ML estimates for materials that may not exist.

With ML-r2SCAN with HSE06 band edges, we obtain for a VPt/ZnTe(001) stack (remark: this method failed a lab check) an Ec − EF at the interface of 1.45 eV.
With ML-r2SCAN with HSE06 band edges, we obtain for Nb5Si3 on AlGaSb2(001) (remark: this method failed a lab check) an Ec − EF at the interface of 0.54 eV.
Calculations on a TiPdGe/AlGaN2(0001) stack with ML-r2SCAN with HSE06 band edges (remark: this method failed a lab check) yield an Ec − EF at the interface of 1.22 eV.
Calculations on an In/diamond(111) stack with ML-r2SCAN with HSE06 band edges (remark: this method failed a lab check) yield an Ec − EF at the interface of 4.12 eV.